Surrogate-model predictions

Compound	Space group	System	Functional	Remark	Result
bulk hexagonal BN	-	Mn on B's site next to W on B's site	ML-predicted HSE06	-	binding energy (positive if they attract) (Fermi level at the conduction band's bottom) 0.54 eV
monoclinic HfO2	P21/c	1NN complex of substitutional W on the Hf site with Li at an interstitial site	ML-predicted HSE06	shallow levels aren't counted	E(+3/+2) − E_VBM 2.63 eV
Hf0.5Zr0.5O2 in hafnia's polar orthorhombic form, with Hf and Zr in alternate (001) planes	-	Ga on the Hf site paired with In at a Hf site	ML-predicted HSE06	-	equilibrium binding energy at mid-gap -0.02 eV
silicon	-	interstitial Fe atom immediately neighbouring the Si_i defect	ML-predicted HSE06	-	binding energy with the Fermi level at mid-gap 1.22 eV
GeO2	-	As atom at an interstitial site in the +1 charge state, rutile	surrogate r2SCAN	-	migration barrier 0.78 eV
4H-SiC	-	nearest-neighbour pair of Mg at a site normally held by Si and F at a site normally held by C	estimated HSE06	-	complex binding energy with E_F at the conduction band's bottom 2.44 eV
wurtzite GaN	P63mc	Nb_Ga substitution paired with S replacing a N atom	estimated HSE06	-	binding energy (positive if they attract) (Fermi level at the valence band's top) -1.18 eV
β-Ga2O3	-	S on O's site next to interstitial Cu	surrogate HSE06	shallow levels aren't counted	ε(+6/+4) above the valence band maximum 0.72 eV
zinc-blende CdTe	-	nearest-neighbour pair of the N interstitial and one Br atom in place of a host Te atom	surrogate HSE06	-	binding energy (positive if they attract) (Br_Te(+1) + N_i(0) → Br_Te–N_i(+1)) 0.37 eV
ZnO	-	vacancy-mediated Si_Zn (V_Zn partner) [-2], wurtzite	estimated r2SCAN	-	migration enthalpy 1.95 eV
zinc-blende GaSb	-	P_Sb substitution paired with a W_Ga substitution	ML-estimated HSE06	-	binding energy with pair and constituents neutral 0.19 eV
ZrO2	-	Ru(i)^+3, tetragonal	surrogate HSE06	-	hopping barrier for long-range diffusion 2.8 eV